# Approximate values from a learned model for real and hypothetical materials (not simulated directly)

Crystal & Symmetry & System & Functional & Remark & (0/+1) thermodynamic transition level above the valence band edge [eV] \\
\hline
CuScSnS3 & Cmc21 & Ni on Sc's site & ML-DD-RSH-CAM & further charges may be stable & 0.01 \\
Zn2GeSiP4 & I-4 & Al on Zn's site & ML-HSE06 & further charges may be stable & 1.86 \\
Sr2P2TeO9 & P-1 & Te on Sr's site & ML-r2SCAN with HSE06 band edges & further charges may be stable & 2.83 \\
Zn2TiO4 & P4122 & Sb on Ti's site & ML-DD-RSH-CAM & further charges may be stable & 4.69 \\
ScZn2AgAsO6 & P21/c & interstitial Zn & ML-HSE06 & further charges may be stable & 1.61 \\
YAl₇N₈ & Cm & carbon replacing nitrogen & ML-HSE06 & further charges may be stable & 0.91 \\
SrMg₂N₂ & P-3m1 & vanadium replacing magnesium & ML-DD-RSH-CAM & further charges may be stable & 2.65 \\
CdGaON & Pca21 & Pr on Cd's site & ML-r2SCAN with HSE06 band edges & further charges may be stable; 4f levels left out & 1.63 \\
Hf₇TiO₁₆ & P1 & niobium replacing hafnium & ML-HSE06 & further charges may be stable & 3.74 \\
PdZrO₄ & P2/c & lanthanum replacing zirconium & ML-r2SCAN with HSE06 band edges & further charges may be stable & 0.37 \\
Y₈VNi₇Bi₈ & F-43m & bismuth-on-yttrium antisite & ML-HSE06 & further charges may be stable & 0.28 \\
MgZrWO6 & P42nm & W vacancy & ML-r2SCAN with HSE06 band edges & further charges may be stable & 1.25 \\
Li₂ZnSnS₄ & I-4 & zinc-on-lithium antisite & ML-r2SCAN with HSE06 band edges & further charges may be stable & 2.91 \\
In2SnO5 & Pnnm & In on Sn's site & ML-DD-RSH-CAM & further charges may be stable & 1.51 \\
CaAgYS₃ & P2₁/m & manganese replacing calcium & ML-HSE06 & further charges may be stable & 0.01 \\
Tl2LiIn3F12 & P63/mmc & F vacancy & ML-r2SCAN with HSE06 band edges & further charges may be stable & 4.17 \\
BaHfF6 & Cmme & F vacancy & ML-HSE06 & further charges may be stable & 8.06 \\
Cs₂PdPt₂S₄ & Fmmm & vacant sulfur site & ML-HSE06 & further charges may be stable & 0.16 \\
AgInSeTe & Cc & indium-on-silver antisite & ML-HSE06 & further charges may be stable & 0.90 \\
Ba3Be3Sb2N2 & P63/mmc & La on Ba's site & ML-r2SCAN+rVV10 with HSE06 band edges & further charges may be stable & 1.19 \\
BeZnGe₂As₄ & I-4 & aluminum replacing beryllium & ML-DD-RSH-CAM & further charges may be stable & 1.33 \\
ZnGa₂O₄ & Fd-3m & tin replacing oxygen & ML-r2SCAN with HSE06 band edges & further charges may be stable & 3.27 \\
Te₁₆SeO₄₇ & C2 & chlorine replacing selenium & ML-HSE06 & further charges may be stable & 1.88 \\
LaV₃O₉ & P2₁/m & vacant vanadium site & ML-r2SCAN with HSE06 band edges & further charges may be stable & 1.37 \\